Machine-learning estimates, not calculations

surrogate r2SCAN+rVV10 gives R-3c CaCO3(0001)/R-3m Ba3V2O8(0001) a separation work of 0.6 J m-2.